Estimated by a model fitted to DFT

K(110) on CaO(110) (rock salt structure) | ML-estimated r2SCAN+rVV10 (remark: this method failed a lab check: a work of adhesion's change between two substrates) | work of separation 0.63 J/m²
Ru (10-11) (P6$_{3}$/mmc) deposited on TbMg (100) (Pm-3m) | ML-estimated r2SCAN+rVV10 | work of separation 3.96 J/m²
RhTe (10-10) (P6$_{3}$/mmc) deposited on TlI (111) (Cmcm) | ML-estimated r2SCAN+rVV10 (remark: this method failed a lab check: work of separation) | work of separation 0.29 J/m²
CoAl (110)–WSi$_{2}$ (101) interface | ML-estimated r2SCAN+rVV10 (remark: this method has passed no lab check, and failed one on pairs that react) | work of separation 4.18 J/m²
Mo$_{3}$Te$_{4}$ (11-20) (R-3) deposited on BaGeF$_{6}$ (01-12) (R-3m) | ML-estimated r2SCAN+rVV10 (remark: this method failed a lab check: work of separation) | work of separation 0.31 J/m²
Ag (111)–Ta$_{2}$C (01−12) interface | ML-estimated r2SCAN+rVV10 (remark: this method has passed no lab check, and failed one on pairs that react) | work of separation 2.46 J/m²
Sn (101) (I4$_{1}$/amd) deposited on Mo$_{2}$N (100) (I4$_{1}$/amd) | ML-estimated r2SCAN+rVV10 | work of separation 2.12 J/m²
P63/mmc Sr(10-10) on Fd-3m LiZn(111) | ML-estimated r2SCAN+rVV10 | work of separation 0.95 J/m²
CoSi$_{2}$ (111) (Fm-3m) deposited on MgI$_{2}$ (0001) (P-3m1) | ML-estimated r2SCAN+rVV10 (remark: this method failed a lab check: work of separation) | work of separation 0.34 J/m²
Fe$_{3}$Al (100) (Fm-3m) deposited on Y$_{2}$C (10-14) (R-3m) | ML-estimated r2SCAN+rVV10 | work of separation 2.64 J/m²
P4132 Ta3Al2C(100) on R-3 Mo3Te4(10-11) | ML-estimated r2SCAN+rVV10 | work of separation 2.37 J/m²
Fm-3m LaP(100) on F-43m ZnTe(100) | ML-estimated r2SCAN+rVV10 | work of separation 1.04 J/m²
ZrTe$_{2}$ (0001) (P-3m1) deposited on SrCN$_{2}$ (11-20) (R-3m) | ML-estimated r2SCAN+rVV10 (remark: this method failed a lab check: work of separation) | work of separation 0.36 J/m²
KYS$_{2}$ (10-14) (R-3m) deposited on CuAlTe$_{2}$ (110) (I-42d) | ML-estimated r2SCAN+rVV10 | work of separation 0.5 J/m²
Sr$_{4}$As$_{2}$O (001) (I4/mmm) deposited on HfGeO$_{4}$ (001) (I4$_{1}$/a) | ML-estimated r2SCAN+rVV10 | work of separation 0.89 J/m²
Sm$_{2}$O$_{2}$Se (01-11) (P-3m1) deposited on GaAs (100) (F-43m) | ML-estimated r2SCAN+rVV10 | work of separation 0.72 J/m²